LaY3Te4 (Cmmm) was studied in ML-r2SCAN+rVV10, where its modulus of elasticity in shear equals 26.5 GPa. Hf2ReB2 (P4/mbm) was studied in ML-PBEsol, where its modulus of elasticity in shear equals 185 GPa. LaVN2 (C2) was studied in ML-r2SCAN, where its modulus of elasticity in shear equals 61 GPa. Ca2La2ZnCuAu2 (F-43m) was studied in ML-r2SCAN, where its modulus of elasticity in shear equals 20.8 GPa. Within ML-PBEsol, LaMg9Ag3 (C2/m) is found to have a modulus of elasticity in shear of 24.9 GPa. Within ML-r2SCAN, SrCa3Ta4H16 (Im-3m) is found to have a modulus of elasticity in shear of 52 GPa. Si2YPd3 (Cmmm) was studied in ML-r2SCAN+rVV10, where its modulus of elasticity in shear equals 57 GPa. ZrNiPt2 (I4/mmm) was studied in ML-r2SCAN, where its modulus of elasticity in shear equals 91 GPa.